Predictions of a model fitted to DFT (not calculations)

ML-r2SCAN+rVV10 run on P63/mmc GaS(0001) on Pm-3m BaSnO3(100) (remark: this method failed a lab check) finished: work of separation = 0.4 J/m²
ML-r2SCAN+rVV10 run on Im-3m Ta(110) on Fm-3m Co2MnSn(111) (remark: this method failed a lab check) finished: work of separation = 5.1 J/m²
ML-r2SCAN+rVV10 run on Ag3PSe4 (010) on InGaN2 (100) [wurtzite (11-20)] (remark: this method failed a lab check) finished: work of separation = 0.9 J/m²
ML-r2SCAN+rVV10 run on FeCo (110) on Sb2Te (0001) (remark: this method failed a lab check) finished: work of separation = 1.7 J/m²
ML-r2SCAN+rVV10 run on P63/mmc Mg(0001) on Fm-3m NaBr(100) (remark: this method failed a lab check) finished: work of separation = 0.2 J/m²
ML-r2SCAN+rVV10 run on Nb5Te4 (100) on cuprous oxide (110) (remark: this method failed a lab check) finished: work of separation = 0.8 J/m²
ML-r2SCAN+rVV10 run on I4/mmm TiH2(101) on Fd-3m ZnAl2S4(110) (remark: this method failed a lab check) finished: work of separation = 0.7 J/m²
ML-r2SCAN+rVV10 run on P6/mmm ZrB2(11-20) on Fd-3m Si(100) (remark: this method failed a lab check) finished: work of separation = 3.1 J/m²
ML-r2SCAN+rVV10 run on Pm-3m LaPd3(111) on Fd-3m Si(110), fit 2 (remark: this method failed a lab check) finished: work of separation = 2.8 J/m²
ML-r2SCAN+rVV10 run on P63/mmc NbSe2(0001) on Fm-3m TbTe(100) (remark: this method failed a lab check) finished: work of separation = 1.6 J/m²
ML-r2SCAN+rVV10 run on Li2PdO2 (011) on magnesium stannide (111) (remark: this method failed a lab check) finished: work of separation = 1.2 J/m²
ML-r2SCAN+rVV10 run on Cu2ZnGeTe4 (001) on lanthanum disilicate (011) (remark: this method failed a lab check) finished: work of separation = 0.8 J/m²